# Surrogate-model predictions (not first-principles results)

At the ML-r2SCAN+rVV10 shifted to the HSE06 gap level, CsCaLaCl6 (P3m1) shows a c-axis refractive index at 589 nm of 1.60. At the ML-r2SCAN+rVV10 shifted to the HSE06 gap level, RaLa2ZnS5 (I4/mcm) shows a c-axis refractive index at 589 nm of 2.62. According to ML-r2SCAN shifted to the HSE06 gap, POSb (Cc) has a c-axis refractive index at 589 nm of 3.04. At the ML-r2SCAN+rVV10 shifted to the HSE06 gap level, Ga<sub>2</sub>(O<sub>2</sub>)H<sub>6</sub> (Fmmm) shows a c-axis refractive index at 589 nm of 1.74. According to ML-r2SCAN+rVV10 shifted to the HSE06 gap, K<sub>2</sub>CaZnSn<sub>2</sub> (Ibam) has a c-axis refractive index at 589 nm of 4.31. At the ML-r2SCAN shifted to the HSE06 gap level, Cs<sub>3</sub>Bi(AsO<sub>4</sub>)<sub>2</sub> (P-3m1) shows a c-axis refractive index at 589 nm of 1.85. According to ML-r2SCAN shifted to the HSE06 gap, TlGaF6 (P-31c) has a c-axis refractive index at 589 nm of 1.58. According to ML-r2SCAN shifted to the HSE06 gap, Na2Cu3IrF12 (Imma) has a c-axis refractive index at 589 nm of 1.62. At the ML-r2SCAN+U shifted to the HSE06 gap level, CaU(AsSe<sub>4</sub>)<sub>2</sub> (Pnma) shows a c-axis refractive index at 589 nm of 3.19. According to ML-r2SCAN+rVV10 shifted to the HSE06 gap, Ba<sub>5</sub>As<sub>2</sub>OTe (Cmc2<sub>1</sub>) has a c-axis refractive index at 589 nm of 3.18. At the ML-r2SCAN shifted to the HSE06 gap level, Rb<sub>2</sub>TiAs<sub>2</sub>NO<sub>10</sub> (P-1) shows a c-axis refractive index at 589 nm of 1.75. According to ML-r2SCAN+rVV10 shifted to the HSE06 gap, Sr<sub>6</sub>Si<sub>3</sub>Te<sub>3</sub>P<sub>2</sub>N<sub>4</sub> (I4/mmm) has a c-axis refractive index at 589 nm of 2.91. According to ML-r2SCAN shifted to the HSE06 gap, CsLiBe<sub>2</sub>H<sub>6</sub> (Fmm2) has a c-axis refractive index at 589 nm of 1.73. According to ML-r2SCAN shifted to the HSE06 gap, MgTl2F8 (I-4) has a c-axis refractive index at 589 nm of 1.65. According to ML-r2SCAN+rVV10 shifted to the HSE06 gap, orthorhombic SrK₂RbCl₅ (Immm) has a c-axis refractive index at 589 nm of 1.58. At the ML-r2SCAN+rVV10 shifted to the HSE06 gap level, PaSe<sub>2</sub>I (Pmmn) shows a c-axis refractive index at 589 nm of 3.49. At the ML-r2SCAN+U shifted to the HSE06 gap level, Gd2Mo2O7 (P-6) shows a c-axis refractive index at 589 nm of 2.52. According to ML-r2SCAN shifted to the HSE06 gap, SrCaHf<sub>3</sub>O<sub>8</sub> (P-1) has a c-axis refractive index at 589 nm of 1.97. According to ML-r2SCAN+rVV10 shifted to the HSE06 gap, Fr<sub>3</sub>Ag<sub>2</sub>Br<sub>2</sub>Cl<sub>3</sub> (I4/mmm) has a c-axis refractive index at 589 nm of 1.84. At the ML-r2SCAN+rVV10 shifted to the HSE06 gap level, AgIBr (P-1) shows a c-axis refractive index at 589 nm of 3.21. According to ML-r2SCAN+U shifted to the HSE06 gap, Ba<sub>3</sub>La<sub>6</sub>Mn<sub>3</sub>NiSb<sub>2</sub>O<sub>24</sub> (P1) has a c-axis refractive index at 589 nm of 2.33. At the ML-r2SCAN+rVV10 shifted to the HSE06 gap level, AgSn<sub>3</sub>BiTe<sub>2</sub>Se<sub>11</sub> (P1) shows a c-axis refractive index at 589 nm of 4.14. According to ML-r2SCAN shifted to the HSE06 gap, Sc<sub>2</sub>AlGaO<sub>6</sub> (P4<sub>2</sub>/mnm) has a c-axis refractive index at 589 nm of 1.97. At the ML-r2SCAN shifted to the HSE06 gap + SOC level, RbPt<sub>2</sub>IrSe<sub>6</sub> (C2/m) shows a c-axis refractive index at 589 nm of 3.47.